Approximate values from a learned model for materials that may not exist (not simulated directly):

- Mn2Pt2NiIrGa2 (P-4m2): ML-r²SCAN worst-axis resistivity scaling figure of merit ρ$_0$ × λ 15.1 ×10⁻¹⁶ Ω m²
- Bi1 Fr1 O12 Po1 S2 Ti1 (R-3): ML-r²SCAN predicted E$_g$^SOC 2.44 eV